Surrogate-model predictions

| Formula | Space group | Case | Method | Remark | Result |
|---|---|---|---|---|---|
| cubic GaAs | - | As on Ga's site next to F on As's site | surrogate HSE06 | shallow levels aren't counted | +2/0 transition level relative to the CBM (downward) 0.81 eV |
| HfO2 | Pca21 | Pd on interstitial sites, q = 0, polar orthorhombic | surrogate r2SCAN | - | diffusion barrier 1.21 eV |
| cubic Sc2O3 | Ia-3 | nearest-neighbour configuration of a single Cr interstitial and one P atom in place of a host Sc atom | ML-predicted HSE06 | - | binding energy (positive if they attract) (Fermi level at the conduction band's bottom) 2.1 eV |
| beta-Ga2O3 | - | complex of calcium at a gallium site and substitutional molybdenum on the gallium sublattice | ML-HSE06 | shallow levels aren't counted | thermodynamic +1/0 level above the valence band 2.44 eV |
| diamond-cubic Ge | Fd-3m | B on Ge's site next to interstitial Ni | ML-HSE06 | shallow levels aren't counted | 0/-1 thermodynamic level (from VBM) 0.12 eV |
| monoclinic ZnGaInO<sub>4</sub> | P2/m, no. 10 | interstitial sodium adjacent to interstitial vanadium, atomically ordered alloy | ML-predicted HSE06 | shallow levels aren't counted | (4+/3+) level relative to the valence band maximum 1.41 eV |
| zinc-blende ZnSe | - | complex of F at a Se site and Zr on the Zn site | estimated HSE06 | shallow levels aren't counted | +1/-1 level relative to the VBM 2.2 eV |
| θ-Al2O3 | C2/m | Ni on Al's site next to interstitial F | ML-predicted HSE06 | shallow levels aren't counted | thermodynamic -2/-3 level above the valence band 6.4 eV |